Estimated by a model fitted to DFT

Compound & Theory & Remark & Work of separation per unit area [J/m2] \\
\hline
orthorhombic SrN$_6$(011) covered by orthorhombic Rh$_2$S$_3$(010) & ML-estimated r2SCAN+rVV10 & - & 0.7 \\
half-Heusler NbFeSb(110) covered by NaTl-type LiGa(110) & ML-estimated r2SCAN+rVV10 & this method failed a lab check: work of separation & 2.7 \\
δ-Ni$_2$Si(100) covered by cubic Fe$_4$N(110) & ML-estimated r2SCAN+rVV10 & - & 4.8 \\
orthorhombic TlI(111) covered by orthorhombic ScGe(010) & ML-estimated r2SCAN+rVV10 & this method failed a lab check: work of separation & 0.6 \\